MgSb2S4 (#62) by ML-r²SCAN and r²SCAN+rVV10 => low-frequency dielectric constant 28.2
Mg2LuIrO6 (#5) by ML-PBEsol+U => low-frequency dielectric constant 18.4
SrLiZnGa3N4 (Pmc21) by ML-hybrid DFT (HSE06) => low-frequency dielectric constant 14.3
Sr2Gd2Cu2Sn2O11 (#8) by ML-r²SCAN+U, with HSE06's ε∞ => low-frequency dielectric constant 17.8
SrP2TeO8 (#14) by ML-DFT (r2SCAN) => low-frequency dielectric constant 11.0
FeAsTe (#61) by ML-DFT (r2SCAN) => low-frequency dielectric constant 32.8
ordered LiI0.2Cl0.8 (#166) by ML-r²SCAN and HSE06 => low-frequency dielectric constant 11.7
As2Te3 (Pnma) by ML-DFT (r2SCAN) => low-frequency dielectric constant 101
Zn2CdS3 (#43) by ML-r²SCAN+rVV10 => low-frequency dielectric constant 8.7
TiNiRhO6 (#102) by ML-r²SCAN+U and PBEsol+U => low-frequency dielectric constant 71
FrAuCl4 (#8) by ML-HSEsol => low-frequency dielectric constant 4.99
Lu3ScS6 (R-3) by ML-r²SCAN and r²SCAN+rVV10 => low-frequency dielectric constant 13.3
Rb2Mn2PdCl8 (#12) by ML-r²SCAN and r²SCAN+rVV10 => low-frequency dielectric constant 6.54
La4FeSc3O12 (#2) by ML-r²SCAN+U and HSE06 => low-frequency dielectric constant 31.7
CaBi4S7 (#8) by ML-r²SCAN and r²SCAN+rVV10 => low-frequency dielectric constant 59.1
Na4Si3H12C9O12 (P21) by ML-r²SCAN and r²SCAN+rVV10 => low-frequency dielectric constant 4.33
Ti3Ga2W6Se21 (#156) by ML-r²SCAN and r²SCAN+rVV10 => low-frequency dielectric constant 13.6
AgHCl2 (#140) by ML-DFT (r2SCAN) => low-frequency dielectric constant 11.6
SiAsO3 (#62) by ML-PBE0 => low-frequency dielectric constant 7.7
Sr3Fe3B3S8O4 (P2/m) by ML-r²SCAN+U and HSE06 => low-frequency dielectric constant 10.4
PdSO4 (#9) by ML-r²SCAN and r²SCAN+rVV10 => low-frequency dielectric constant 5.63
BaTe3 (#113) by ML-HSEsol => low-frequency dielectric constant 20.0
Si2(CN2)N2 (#41) by ML-hybrid DFT (HSE06) => low-frequency dielectric constant 5.85
RaO2 (#139) by ML-DFT (r2SCAN) => low-frequency dielectric constant 15.8
SrIn2F6 (#15) by ML-DFT (r2SCAN) => low-frequency dielectric constant 10.4
Ra8Lu6In5Ga9O37 (#2) by ML-DFT (r2SCAN) => low-frequency dielectric constant 17.9
Sn3(PO4)2 (#15) by ML-DFT (r2SCAN) => low-frequency dielectric constant 11.3
GeNb2O6 (#15) by ML-DFT (r2SCAN) => low-frequency dielectric constant 54.4
Li2PbGeS3 (#2) by ML-r²SCAN and PBEsol+U => low-frequency dielectric constant 28.4
Zn4TeSe3 (R3m) by ML-DFT (r2SCAN) => low-frequency dielectric constant 9.8
CInZrSe3 (#19) by ML-DFT (r2SCAN) => low-frequency dielectric constant 20.3
Pb2VO2F5 (#2) by ML-r²SCAN and HSE06 => low-frequency dielectric constant 26.2